Estimates, from a fitted model

ML-estimated band gap [eV]
GeIn2S: 0.81
SnH5CI1.84Br1.16N2: 1.83
LiZnP0.99S0.01: 2.11
Co0.03Sn0.97Se2: 1.13
Ge0.25Si0.75O2: 7.32
Br10Se7Te2W3 (P-1): 1.54
Cl3In: 5.10
KBaB4.85As0.15O9: 3.88
Al2As4O16Sr3: 4.97
MgZnSe2: 3.37
ORuSe: 1.18
BSb0.85As0.15: 1.47
GaSe0.23Te0.77: 1.53
CrGeSe2.55S0.45 (R-3): 1.00
BaPd0.25Pt1.75S3: 1.50
LaO8S2V: 2.91
In0.96Ga0.04CuS2: 1.52
In1.99Mo0.01O3: 3.12
Cs0.45Rb2.55Ag9P4S16: 2.65
Se0.77Te0.23: 1.41
Br4Cs2HfI2: 3.24
BaCdSe4Si: 3.03
CuBr1.95Cl0.05: 1.57
Al3LuSe6: 2.63